Estimates, from a fitted model

# ML-estimated elastic constant C44 [GPa]
SrMg(CO₃)₂, 34
PbF₃.₄₄Cl₀.₅₆, 11
cubic cobalt iron nitride CoFeN (Fm-3m, #225), 80
thallium arsenide TlAs, 28
La1.37Bi0.63O3, 36
CrCoRu, 140
EuFe intermetallic, 20